# Estimates from a network trained on simulations for materials that may not exist (not calculations)

ML-r²SCAN+rVV10 with HSE06 band edges run on Sb(0001)/phosphorene monolayer junction (remark: this method failed a lab check) finished: electron barrier = 0.5 eV
ML-DFT (r2SCAN) run on Li4Y3P3O16 [C2/c] finished: mean linear thermal expansion at 300 K = 8 ppm/K
ML-DFT (r2SCAN) run on CaCN2 [R-3m], (01-12) surface, from the bulk band edges finished: ionization potential = 5.0 eV
ML-r²SCAN+rVV10 run on Ti(0001) deposited on NbN(110) (rock salt structure) (remark: this method failed a lab check) finished: work of separation = 4.9 J/m²
ML-DFT (r2SCAN) run on Li5N [Pmma], (100) surface finished: work function = 2.9 eV
ML-r²SCAN with hybrid band edges run on amorphous Ga0.8Sc0.2O1.5 on Si3Ge (remark: a learned potential made the glass; this method failed a lab check) finished: electron barrier = 0.1 eV
ML-DFT (r2SCAN) run on monoclinic AlF7Pd2 [P2_1/c, no. 14] finished: estimated band gap = 1.5 eV
ML-r²SCAN with HSE06 band edges run on ZnAl2GeN4 [I-42m], Si on Al's site (remark: further charges may be stable) finished: transition level above valence band (+1/0) = 4.2 eV
ML-r²SCAN+rVV10 run on amorphous Ga49As3Te48 (at.%) (remark: a learned potential made the glass) finished: formation energy = -0.3 eV/atom
ML-DFT (r2SCAN) run on LaYCrO6 [P-1] finished: electronic permittivity = 4.2
ML-hybrid DFT (HSE06) run on orthorhombic strontium bismuth niobium oxide [Cmc2_1, no. 36], Cr-for-Nb substitution (Cr_Nb) (remark: further charges may be stable) finished: transition level above valence band (+1/0) = 1.0 eV
ML-r²SCAN+rVV10 run on WS2(0001) [P6_3/mmc]/AlP(111)A [F-43m] interface (remark: this method failed a lab check) finished: work of separation = 0.4 J/m²
ML-r²SCAN+rVV10 run on Rb3ZnCuGeAuS6 [Pmn21] finished: mean lattice thermal conductivity with one isotope of each element at 300 K by the Boltzmann equation in r2SCAN = 0.6 W/(m K)
ML-r²SCAN+rVV10 run on monoclinic AsGaRu2(1 1 0) surface [P2_1, no. 4] finished: surface energy = 1.9 J/m2
ML-DFT (r2SCAN) run on CdSc on amorphous SiO2 (remark: a learned potential made the glass; this method failed a lab check) finished: effective work function = 3.5 eV
ML-DFT (r2SCAN) run on monoclinic Al2Cd2S5 [P2_1/m, no. 11] (remark: without LO-TO splitting) finished: highest zone-center phonon = 533 cm-1
ML-HSE06 with spin–orbit coupling run on In0.625Ga0.375As/In0.125Al0.375Ga0.5Sb on InP(001) (remark: this method failed a lab check) finished: hole barrier from the first layer into the second = -0.7 eV
ML-DD-RSH-CAM run on triclinic Ba3Nb2O18P4 [P-1, no. 2], interstitial H (H_i) (remark: further charges may be stable) finished: transition level above valence band (0/-1) = 6.1 eV
ML-r²SCAN+rVV10 with HSE06 band edges run on Pnnm CuSe2(010) on I41/amd TiO2(101), fit 2 (remark: this method failed a lab check) finished: electron barrier = 0.6 eV
ML-r²SCAN+rVV10 with HSE06 band edges run on Mo(110) deposited on La2SiO5(−101) (X1 oxyorthosilicate structure) finished: electron barrier = 2.2 eV
ML-r²SCAN+rVV10 run on triclinic AgCoS2 [P1, no. 1], neutral Ag vacancy (V_Ag), Ag-rich finished: formation energy = 0.7 eV
ML-r²SCAN+rVV10 run on MgOSe3 (2L) (remark: this method failed a lab check) finished: work of separation = 0.29 J/m²
ML-r²SCAN+rVV10 run on amorphous Sn45Zn31Al24 oxide (remark: a learned potential made the glass) finished: formation energy = -2.0 eV/atom
ML-DFT (r2SCAN) run on monoclinic Ag3Cu3Mg6Nd2Si3 [C2, no. 5] finished: shear modulus = 44 GPa
ML-DFT (r2SCAN) run on hexagonal NiRe3(0001) surface [P6_3/mmc, no. 194] finished: work function = 5.1 eV
ML-r²SCAN+rVV10 run on SnGe2Se6 [C2/c] finished: hole mass = 1.1 m_e
ML-RPBE run on InTe2I [P21/c], (001) surface finished: adsorption energy of N by RPBE = 2.2 eV
ML-G0W0 with spin-orbit coupling run on cubic BaCaInO6Sb [F-43m, no. 216] finished: estimated band gap = 3.7 eV
ML-DFT (r2SCAN) run on amorphous (Al2O3)0.59(Ta2O5)0.41 (remark: a learned potential made the glass) finished: static dielectric constant = 12
ML-r²SCAN+rVV10 run on GeS2 [P3121] finished: mean lattice thermal conductivity with one isotope of each element at 300 K by the Boltzmann equation in r2SCAN = 5 W/(m K)
an ML model of a dielectric-dependent hybrid with spin–orbit coupling run on LaScO3/KTaO3 heterojunction, pseudomorphic on Sr0.5Ca0.5HfO3(001) (remark: this method failed a lab check) finished: electron barrier from the first layer into the second = -2.5 eV
ML-DFT (r2SCAN) run on tetragonal CaHgS4Zn2(1 1 0) surface [I-42m, no. 121], from the bulk band edges finished: ionization potential = 6.0 eV